Neural-network predictions for possibly hypothetical materials:

Tc dissolved in Al at 850 K by ML-r2SCAN => intergranular segregation free energy -0.27 eV